Estimates from a network trained on simulations for real and hypothetical materials (not first-principles results):

Calculations on Cu4Sc3YSe8 in #7 (at 300 K) with ML-r2SCAN+rVV10 yield a κph with boundary scattering for 100 nm grains of 0.85 W m⁻¹ K⁻¹.